{"formula": "PbTi2O6", "sg": "Pbcn", "case": "neutral O vacancy, O-rich", "xc": "ML-DFT (r2SCAN)", "defect formation energy [eV]": 1.92}
{"formula": "orthorhombic GeS2", "sg": "Cmc2_1, no. 36", "xc": "ML-DFT (r2SCAN)", "electronic permittivity by r2SCAN": 5.45}
{"formula": "NaYGe", "sg": "P-62m", "xc": "ML-DFT-PBEsol", "shear modulus [GPa]": 37.8}
{"formula": "Cu3Au(111) on SrHfO3(001) (orthorhombic perovskite structure)", "xc": "ML-r2SCAN+rVV10", "remark": "this method failed a lab check", "work of separation [J/m²]": 1.11}
{"formula": "Pt2TiO6", "sg": "Pbcn", "case": "carriers: holes", "xc": "ML-HSE06 with spin-orbit coupling where it matters, averaged at 300 K, over all directions", "mean hole mass in HSE06 [mₑ]": 2.61}
{"formula": "(10-13) hexagonal Mo2MnFe3 surface", "sg": "P6_3/mmc, no. 194", "xc": "ML-DFT (r2SCAN)", "work function [eV]": 4.19}
{"formula": "orthorhombic ScAl6", "sg": "Cmcm, no. 63", "xc": "ML-DFT (r2SCAN)", "energy of formation [eV per atom]": -0.18}
{"formula": "Pt3Sn(111)/boron nitride (110) (zinc blende type)", "xc": "ML-r2SCAN+rVV10", "remark": "this method failed a lab check", "work of separation [J/m²]": 1.02}
{"formula": "trigonal SnBi2Sb3AsPb2O18", "sg": "P312, no. 149", "xc": "ML-DFT (r2SCAN)", "electronic permittivity": 4.97}
{"formula": "(221) cubic PbZrO3 surface", "sg": "Pm-3m, no. 221", "xc": "ML-DFT (r2SCAN)", "ionization potential [eV]": 5.63}
{"formula": "orthorhombic Tl2O3", "sg": "Pccn, no. 56", "xc": "ML-r2SCAN+rVV10", "shear modulus [GPa]": 35.8}
{"formula": "CaAg2WS4", "sg": "P3", "case": "interstitial S", "xc": "ML-r2SCAN+rVV10 with HSE06 band edges", "remark": "further charges may be stable", "transition level above valence band (+1/0) [eV]": 0.13}